Compound & Functional & Remark & Ideal work of separation [J m⁻²] \\
\hline
Ti-terminated Ti₅Si₃(101̄1)–CuPd(110) interface & ML-r²SCAN+rVV10 & this method failed a lab check & 4.02 \\